Rough figures, taken from calculations and perturbed at random.

At the approximate r2SCAN+rVV10 with HSE06 band edges level, the hole barrier from the lower sheet into the upper for WSSe on MoSe2 (remark: this method failed a lab check: barrier for holes) is -0.5 eV.
For Mo0.75W0.25Se2/ZrNBr bilayer (remark: this method failed a lab check: barrier for holes), the hole barrier from the lower sheet into the upper expected from approximate r2SCAN+rVV10 with HSE06 band edges is -1.31 eV.
Question: For WSSe/PbI2 bilayer (remark: this method failed a lab check: barrier for holes), what is the hole barrier from the lower sheet into the upper in approximate r2SCAN+rVV10 with HSE06 band edges? Answer: about -1.92 eV.
For the hole barrier from the lower sheet into the upper for SnS/PtS2 bilayer (remark: this method failed a lab check: barrier for holes), the approximate r2SCAN+rVV10 with HSE06 band edges value is about -1.1 eV.
For a system consisting of WTe2/PtS2 bilayer (remark: this method failed a lab check: barrier for holes), the approximate r2SCAN+rVV10 with HSE06 band edges hole barrier from the lower sheet into the upper is -2.03 eV.
With approximate r2SCAN+rVV10 with HSE06 band edges, the hole barrier from the lower sheet into the upper for Mg(OH)2 on InSe (remark: this method failed a lab check: barrier for holes) is -0.1 eV.
According to approximate r2SCAN+rVV10 with HSE06 band edges, the hole barrier from the lower sheet into the upper for In2Se3-oct/TeO2 bilayer (remark: this method failed a lab check: barrier for holes) equals 0.17 eV.
Entry for MgBr2/BiITe bilayer (remark: this method failed a lab check: barrier for holes): approximate r2SCAN+rVV10 with HSE06 band edges hole barrier from the lower sheet into the upper = about 2.32 eV.
When ZrSeS/antimonene bilayer (remark: unreliable, as it has next to no gap; this method failed a lab check: barrier for holes) is treated with approximate r2SCAN+rVV10 with HSE06 band edges, the hole barrier from the lower sheet into the upper is 1.7 eV.
Entry for CdCl2 on In2Se3-tet (remark: this method failed a lab check: barrier for holes): approximate r2SCAN+rVV10 with HSE06 band edges hole barrier from the lower sheet into the upper = about 3.65 eV.
